Properties predicted by machine learning.

1L arsenene supported on Au (100) by ML-r2SCAN+rVV10 with HSE06 band edges (remark: this method failed a lab check) => Φ_Bn 0.73 eV
monoclinic Pb₄Sn₂S (#11), (001) surface plane by ML-r2SCAN => surface energy per unit area 0.21 J/m²
Mg3Sr on amorphous HfSiO4 by ML-r2SCAN (remark: a learned potential made the glass) => unrelaxed W_ad 1.94 J/m²
rhombohedral Si₂TeSe₂ (#155) by ML-r2SCAN+rVV10 (remark: without LO-TO splitting) => top zone-centre optical mode 519 cm^-1
amorphous Si₀.₄₁B₀.₂₃Al₀.₂₃Zr₀.₁₃O₁.₃₀₉N₀.₃₀₇ by ML-r2SCAN (remark: a learned potential made the glass) => static dielectric constant 6.96
monoclinic SrWTeO₅F₂ (#14), F monovacancy by ML-r2SCAN with HSE06 band edges (remark: further charges may be stable) => charge-state transition level (1+/0) referenced to the VBM 3.56 eV
orthorhombic CaCdTeSe₂ (#19) by ML-r2SCAN => m_e* 0.51 m₀
Ba3As2 (I-42d), Te on As's site by ML-HSE06 (remark: further charges may be stable) => charge-state transition level (1+/0) referenced to the VBM 1.19 eV
orthorhombic Ga₂Si (#62), neutral Ga monovacancy, Ga-rich by ML-r2SCAN => formation energy E_f 0.46 eV
amorphous Ge33Ga5Se52Te10 by ML-r2SCAN+D3 (remark: a learned potential made the glass) => energy of formation -0.18 eV/atom
monolayer SnO on CoSi2(110) by ML-r2SCAN+rVV10 with HSE06 band edges (remark: this method failed a lab check) => Φ_Bn 1.59 eV
B-terminated MgB₂ (0001) with a Sc (0001) overlayer by ML-r2SCAN+rVV10 (remark: this method failed a lab check) => work of separation (WoS) 5.95 J/m²
interface of BaSnO₃ with Ba₀.₅Pb₀.₅ZrO₃ on LaScO₃(001) by an ML model of a dielectric-dependent hybrid + SOC (remark: this method failed a lab check) => conduction band step from BaSnO₃ to Ba₀.₅Pb₀.₅ZrO₃ 1.91 eV
Hf3NbAl2 (P-3m1), (11-20) surface by ML-RPBE => electron work function 4.24 eV
orthorhombic BaLi₂SnSe₂S₃ (#36), Se monovacancy, in the growth that favours it most by ML-r2SCAN+rVV10 with HSE06 band edges (remark: further charges may be stable) => ΔH_f (E_F = E_VBM + E_g/2) 0.50 eV
amorphous Te74Al22Y4 oxynitride with 33% N by ML-r2SCAN (remark: a learned potential made the glass) => energy of formation -1.39 eV/atom
orthorhombic BaPtPd (#62), Pd and Ba on each other's sites, charge: 0 by ML-r2SCAN => formation energy of a close antisite pair 3.21 eV
trigonal LiLuBe₂H₈ (#164) by ML-r2SCAN => m_e* 0.69 m₀
MgHf2O2(PO4)2 (P21/c), interstitial H by ML-HSE06 (remark: further charges may be stable) => charge-state transition level (1+/0) referenced to the VBM 4.84 eV
Sb3AsTe3 (P21/m) by ML-r2SCAN+rVV10 => K_0 34.0 GPa
Na3SmSb2 (Ia-3), Sb and Sm on each other's sites, charge: 0 by ML-r2SCAN => formation energy of a close antisite pair 3.77 eV
a-In₀.₆Zn₀.₄O₁.₃ on top of 4H-SiC by ML-r2SCAN with hybrid band edges (remark: a learned potential made the glass; this method failed a lab check) => conduction band step from 4H-SiC to In₀.₆Zn₀.₄O₁.₃ -1.85 eV
Ta9V3Pd3Rh (P31m) by ML-r2SCAN => K_0 213 GPa
monoclinic Sr₂ZrNbO₆ (#12), Zr and O on each other's sites, charge: 0 by ML-r2SCAN => formation energy of a close antisite pair 8.45 eV
amorphous 50TiO₂-22La₂O₃-28SiO₂ (mol%) by ML-HSE06 (remark: a learned potential made the glass) => estimated gap with tail states 4.65 eV
C16H32N8O4PtSe4 (P-1) by ML-r2SCAN+rVV10 => m_e* 4.6 m₀
Sr2HfCdS6 (Cmc21), (010) surface, from the bulk band edges by ML-HSE06 => IP 6.26 eV
amorphous 63.9HfO₂-33SiO₂-3.1Ta₂O₅ (mol%) by ML-r2SCAN+rVV10 (remark: a learned potential made the glass) => elastic modulus 109 GPa
1L Bi₂Se₃ supported on MoSi₂ (110) by ML-r2SCAN+rVV10 => work per unit area to rigidly separate the interface 1.21 J/m²
hexagonal CdS (112̄0)/perovskite YScO₃ (001) heterojunction by ML-r2SCAN+rVV10 with HSE06 band edges => valence band step from YScO₃ to CdS 0.54 eV
interface of GaAs with GaAsSb (Sb fraction 0.5) on GaAs(110) by ML-HSE06 + SOC (remark: this method failed a lab check) => conduction band step from GaAs to GaAs₀.₅Sb₀.₅ 0.08 eV
1L MoSe₂ supported on VSe₂ by ML-r2SCAN+rVV10 with HSE06 band edges (remark: this method failed a lab check) => Φ_Bn 1.28 eV